Machine-learning estimates, not calculations

Formula & System & Method & Binding energy (positive if they attract) (between neutral defects) [eV] \\
\hline
α-Al2O3 & Ca on Al's site next to Te on O's site & ML-predicted HSE06 & 2.32 \\